Estimates for ideal, clean interfaces

Q: What does ML-estimated r2SCAN+rVV10 give for NbIr(101) on top of LaCu2(0001)?
A: The separation work is 3.3 J m⁻².

Q: What does ML-estimated r2SCAN+rVV10 give for Pd(110) on top of BaO2(001) (remark: this method failed a lab check: work of separation)?
A: The separation work is 1 J m⁻².

Q: What does ML-estimated r2SCAN+rVV10 give for YZn(111) on top of cubic C(111) (remark: this method failed a lab check: work of separation)?
A: The separation work is 4.1 J m⁻².

Task: estimate the ML-estimated r2SCAN+rVV10 result for Nb3Sn(111) on top of Cs2O(0001) (remark: this method failed a lab check: work of separation).
Answer: separation work 0.5 J m⁻²